ML-HSE06 gives Ba2FeTeO6 in P1 an index of refraction (n) of 2.00.
ML-r²SCAN gives HfCo4As2 in P42/mnm a stiffness matrix element C11 of 248 GPa.
ML-r²SCAN predicts that V5Si4Fe in P4/mmm has a current spin polarization of -7 %.
ML-r²SCAN predicts that Hf₂Mg₂Al₂V₃Co₃ in R-3m, rhombohedral has a Debye temperature TD of 415 K.
ML-r²SCAN gives Ag₄P₂S₇ in Pbam, orthorhombic an effective mass of holes in the c direction of 1.84 mₑ.
ML-DD-r2SCANH with spin-orbit coupling gives Ba5GeMo4O18 in C2 an Eg^dir − Eg (DD-r2SCANH) of 0.032 eV.
ML-r²SCAN predicts that K2BaNb2O7 in Imm2 has a m*_DOS (electrons) of 1.66 mₑ.
ML-r²SCAN gives Mg₃Cu₂Au₃ in P-62m, hexagonal an absorptive part of the interband relative permittivity at 0.75 eV of 59.
ML-r2SCAN+U predicts that SnNbSO6 in P42nm has a dE_g/dP of -17 meV/GPa.
ML-r2SCAN+rVV10 predicts that BaCaTe2 in P63mc has a spin-orbit-corrected cohesive energy E_coh of 4.18 eV atom⁻¹.
ML-r2SCAN+U+rVV10 shifted to the HSE06 gap gives MnW₂O₈ in P-1, triclinic a direct optical absorption onset E_onset at 1 μm⁻¹ of 3.40 eV.
ML-HSE06 with spin–orbit coupling gives CdS0.6875Te0.3125/InP on GaSb(110) an estimated Eg(first layer) of 1.28 eV.
ML-r²SCAN predicts that a neutral vacancy on the N sublattice (VN) in Sc₄GaN₂ in P6₃/mmc, hexagonal has a vacancy-induced Δμ_tot of 0.011 μB.
ML-r2SCAN+rVV10 gives Cs4Si(P2S6)2 in C2/c a stiffness matrix element C13 of 8 GPa.
ML-r2SCAN with spin–orbit coupling gives Cu2MgGeSe4 in Pmn21 a spin-splitting parameter α of the conduction band of 0.1186 eV Å.
ML-r²SCAN predicts that Gd₂Cr₂C₃ in C2/m, monoclinic has a V/N of 13.6 Å³ per atom.